Surrogate-model predictions

According to surrogate r2SCAN+rVV10, Pm-3m LuPd(111) on Fm-3m Ag(100) has an ideal work of separation (W_sep) of 2.34 J m-2.

At the surrogate r2SCAN+rVV10 level, the fcc Co(100)/rhombohedral Ti5Al2C3(0001) interface shows an ideal work of separation (W_sep) of 4.84 J m-2.

According to surrogate r2SCAN+rVV10, the 413 MAX phase AlTi4N3(0001)/cubic GaAs(111)A interface (remark: this method failed a lab check: work of separation) has an ideal work of separation (W_sep) of 2.99 J m-2.

According to surrogate r2SCAN+rVV10, P-3m1 ZrTe2(0001) on Pnma Ca2Sn(100) (remark: this method failed a lab check: work of separation) has an ideal work of separation (W_sep) of 0.96 J m-2.

At the surrogate r2SCAN+rVV10 level, Pm-3m Ti3AlN(110) on P213 OsSi(110) (remark: this method failed a lab check: work of separation) shows an ideal work of separation (W_sep) of 5.1 J m-2.

According to surrogate r2SCAN+rVV10, the fcc Cu(110)/trirutile Bi2MgO6(101) interface (remark: this method failed a lab check: work of separation) has an ideal work of separation (W_sep) of 3.2 J m-2.

At the surrogate r2SCAN+rVV10 level, the hexagonal TaS2(0001)/tetragonal CuGaSe2(101) interface (remark: this method failed a lab check: work of separation) shows an ideal work of separation (W_sep) of 0.41 J m-2.

According to surrogate r2SCAN+rVV10, P63/mmc Ti(0001) on Pm-3m ErMg(100) has an ideal work of separation (W_sep) of 2.86 J m-2.

At the surrogate r2SCAN+rVV10 level, the tetragonal Sr4As2O(001)/cubic CdTe(110) interface shows an ideal work of separation (W_sep) of 0.46 J m-2.

According to surrogate r2SCAN+rVV10, the tetragonal NbAs(001)/trirutile ZnSb2O6(100) interface (remark: this method failed a lab check: work of separation) has an ideal work of separation (W_sep) of 4.31 J m-2.

According to surrogate r2SCAN+rVV10, the monoclinic TaSb2(10-1)/tetragonal TeO2(100) interface (remark: this method failed a lab check: work of separation) has an ideal work of separation (W_sep) of 0.38 J m-2.

At the surrogate r2SCAN+rVV10 level, the cubic YPd3(111)/rhombohedral Y2C(0001) interface shows an ideal work of separation (W_sep) of 2.92 J m-2.

According to surrogate r2SCAN+rVV10, the cubic LaH2(111)/cubic CaF2(111) interface (remark: this method failed a lab check: work of separation) has an ideal work of separation (W_sep) of 1.03 J m-2.

At the surrogate r2SCAN+rVV10 level, the β-Ba2TiO4(001)/PbFCl-type NdSF(001) interface shows an ideal work of separation (W_sep) of 0.68 J m-2.

At the surrogate r2SCAN+rVV10 level, the rhombohedral Ni3Se2(11-20)/tetragonal CrO2(101) interface shows an ideal work of separation (W_sep) of 2.31 J m-2.

According to surrogate r2SCAN+rVV10, the hexagonal Nb2AlC(0001)/trigonal PtSe2(0001) interface has an ideal work of separation (W_sep) of 2.63 J m-2.

At the surrogate r2SCAN+rVV10 level, the rhombohedral Ni3S2(01-12)/hexagonal WC(11-20) interface shows an ideal work of separation (W_sep) of 3.89 J m-2.

According to surrogate r2SCAN+rVV10, P21 HfZrO4(001) [ferroelectric hafnia (100)] on Fm-3m KF(100) has an ideal work of separation (W_sep) of 0.82 J m-2.

At the surrogate r2SCAN+rVV10 level, the tetragonal Y2BiO2(101)/TiSi2(010) [Cmcm] interface shows an ideal work of separation (W_sep) of 1.57 J m-2.

According to surrogate r2SCAN+rVV10, P6/mmm NdGa2(10-12) on Cmcm ZrSi2(001) has an ideal work of separation (W_sep) of 2.1 J m-2.

According to surrogate r2SCAN+rVV10, AgMg(110) on CaMoO4(001) (scheelite structure) (remark: this method failed a lab check: a work of adhesion's change between two substrates) has a separation work of 0.69 J m-2.

At the surrogate r2SCAN+rVV10 level, I4/m Ga2Te5(100) on Pmn21 Cu2HgSiSe4(010) shows an ideal work of separation (W_sep) of 0.31 J m-2.

At the surrogate r2SCAN+rVV10 level, Fm-3m PaN(100) on Fm-3m K2Pt(111) (remark: this method failed a lab check: work of separation) shows an ideal work of separation (W_sep) of 1.22 J m-2.

According to surrogate r2SCAN+rVV10, the cubic Sc3InN(100)/hexagonal Cd(10-11) interface has an ideal work of separation (W_sep) of 1.96 J m-2.